Predictions of a model fitted to DFT for possibly hypothetical materials

Calculations on Cs$_2$CdGeTe$_4$ (space group I-42m) with ML-DFT (r2SCAN) yield a r2SCAN gap without the coupling of 0.96 eV.

With ML-DFT (r2SCAN), we obtain for LiNa2TlF6 (space group R3) a r2SCAN gap without the coupling of 4.07 eV.

Calculations on CdMn$_2$UO$_6$ (space group P1) with ML-DFT (r2SCAN) yield a r2SCAN gap without the coupling of 0.97 eV.

Calculations on NaInO$_2$ (sodium indate) (space group I4$_1$/amd) with ML-DFT (r2SCAN) yield a r2SCAN gap without the coupling of 2.32 eV.

With ML-DFT (r2SCAN), we obtain for C$_{28}$H$_{12}$F$_4$N$_4$O$_2$Se$_2$ (space group P-1) a r2SCAN gap without the coupling of 1.40 eV.

With ML-DFT (r2SCAN), we obtain for C$_3$H$_{16}$F$_7$N (space group P6$_3$) a r2SCAN gap without the coupling of 8.27 eV.

Calculations on C$_{12}$H$_7$F$_4$I$_2$NaO (space group P-1) with ML-DFT (r2SCAN) yield a r2SCAN gap without the coupling of 3.10 eV.

With ML-DFT (r2SCAN), we obtain for Ra$_4$PtTi$_3$O$_{12}$ (space group P3m1) a r2SCAN gap without the coupling of 2.22 eV.